Approximate values from a learned model (not simulated directly).

When amorphous 75GeO2·25Y2O3 is calculated with ML-r²SCAN+rVV10 (remark: a learned potential made the glass), the ΔEf is -2.56 eV per atom.
When amorphous Ge48Sb22Te20S10 is calculated with ML-r²SCAN+rVV10 (remark: a learned potential made the glass), the ΔEf is 0.07 eV per atom.
We ran ML-r²SCAN+rVV10 on amorphous Ti54Y26P20 oxide (remark: a learned potential made the glass) and found that its ΔEf is -3.32 eV per atom.
We ran ML-r²SCAN on W82Ga10Nb8 glass (remark: a learned potential made the glass) and found that its ΔEf is 0.37 eV per atom.
When amorphous 93.3HfO2·3.6Bi2O3·3.1ZrO2 is calculated with ML-r²SCAN+rVV10 (remark: a learned potential made the glass), the ΔEf is -3.60 eV per atom.
When amorphous Ta88B5P7 is calculated with ML-r²SCAN (remark: a learned potential made the glass), the ΔEf is -0.02 eV per atom.
When amorphous Zn32As14Pb54 is calculated with ML-r²SCAN+rVV10 (remark: a learned potential made the glass), the ΔEf is 0.03 eV per atom.
We ran ML-r²SCAN+rVV10 on amorphous Si34As3S49Te14 (remark: a learned potential made the glass) and found that its ΔEf is -0.46 eV per atom.
When Mo66Co34 glass is calculated with ML-r²SCAN (remark: a learned potential made the glass), the ΔEf is 0.30 eV per atom.
When amorphous Ge12Sb13S75 is calculated with ML-r²SCAN+rVV10 (remark: a learned potential made the glass), the ΔEf is -0.12 eV per atom.
We ran ML-r²SCAN+rVV10 on amorphous In10Ge9Se81 (remark: a learned potential made the glass) and found that its ΔEf is -0.14 eV per atom.
We ran ML-r²SCAN+rVV10 on amorphous As19Se81 (remark: a learned potential made the glass) and found that its ΔEf is 0.04 eV per atom.
When amorphous Mg44Si42Al14 oxide is calculated with ML-r²SCAN+rVV10 (remark: a learned potential made the glass), the ΔEf is -3.02 eV per atom.
We ran ML-r²SCAN+rVV10 on amorphous Si54B23La18Ni5 oxide (remark: a learned potential made the glass) and found that its ΔEf is -3.00 eV per atom.
When amorphous Si4B9C87 (3.424 g/cm3) is calculated with ML-r²SCAN+rVV10 (remark: a learned potential made the glass), the ΔEf is 0.57 eV per atom.
When amorphous 71SiO2·29ZrO2 is calculated with ML-r²SCAN+rVV10 (remark: a learned potential made the glass), the ΔEf is -3.13 eV per atom.